Learned estimates of DFT results for real and hypothetical materials.

We ran ML-r2SCAN meta-GGA on ZrVTi4 (No. 156) and found that its lead of parallel spins over the best other order is -68 meV per magnetic atom.